# Properties predicted by machine learning for real and hypothetical materials

[ML-r2SCAN+rVV10] tetragonal Ba2Ge3Pt (P4/mbm, no. 127): N(E_F) with SOC = 0.400 per eV per atom
[ML-r2SCAN] orthorhombic La3Tl (Cmmm, no. 65): N(E_F) with SOC = 1.14 per eV per atom
[ML-r2SCAN] monoclinic Au2SnZn8 (C2/m, no. 12): N(E_F) with SOC = 0.287 per eV per atom
[ML-r2SCAN] rhombohedral IrLaRh2 (R-3m, no. 166): N(E_F) with SOC = 0.88 per eV per atom